Predictions of a model fitted to DFT for real and hypothetical materials.

compound & space group & system & theory & remark & (0/1-) acceptor level above the valence band [eV] \\
\hline
barium hexafluoroarsenate & P1 & Mo replacing As & ML-r2SCAN+rVV10 with HSE06 band edges & further charges may be stable & 6.6 \\
La2WO6 & P212121 & Ta on W's site & ML-DD-RSH-CAM & further charges may be stable & 2.0 \\
lanthanum yttrium oxide (La$_{3}$YO$_{6}$) & R$\bar{3}$ & Y-on-La antisite & ML-HSE06 hybrid DFT & further charges may be stable & 5.3 \\
PdSeO4 & C2/c & N on O's site & ML-DD-RSH-CAM & further charges may be stable & 3.5 \\
In$_{2}$SeO$_{4}$(TeO$_{3}$)$_{2}$ & Cm & H interstitial & ML-r2SCAN+rVV10 with HSE06 band edges & further charges may be stable & 2.9 \\
barium gallate & C2/m & K replacing Ba & ML-r2SCAN+rVV10 with HSE06 band edges & further charges may be stable & 1.3 \\
CaZrSi$_{2}$O$_{7}$ & C2 & N replacing O & ML-DD-RSH-CAM & further charges may be stable & 4.0 \\
SrMgF4 & Cmc21 & S on F's site & ML-r2SCAN with HSE06 band edges & further charges may be stable & 4.5 \\